Estimates, from a fitted model

# ML-estimated heat of formation [eV per atom]; ML-estimated elastic modulus [GPa]
Cs2NiSe2 [Ibam], -0.97 19.3
Br3ONb [Pnma], -1.53 24.6
Ga4Ir, -0.36 145
lutetium tribromide, -2.12 24.0
Rb3AsO4, -1.96 33.5
bromine(I) chloride, -0.12 11.9
K2TiO3, -2.69 63
BaCr2Te4, -0.84 54
Cd3Pr, -0.36 66
HfZn1.02Ga1.98, -0.45 170
TmFO, -4.23 191
indium tellurate, -1.67 201
Cu3CrSe3, -0.36 73
Cl4CuK2, -1.65 20.2
BaSi2.8In0.2, -0.36 72
CsRb2LuF6, -3.55 40.3
Zn3O4, -1.50 126
Nd0.7Pr0.3CoO2.985, -2.57 222
Zn0.6Ca0.4O [Fm-3m], -2.37 166
Eu3Li2O18Ta5, -3.23 191
Pb6Sr6Tb, -0.64 46.0
CoPd8, -0.03 164
P1.58As0.42, -0.05 57
Ca6TbSb5, -1.16 66